Estimates for ideal, clean interfaces

P63/mmc Nb2AlC(0001) on R-3 MnTiO3(10-14) by ML-estimated r2SCAN+rVV10 (remark: this method failed a lab check: work of separation) -> work of interfacial separation 2.8 J/m^2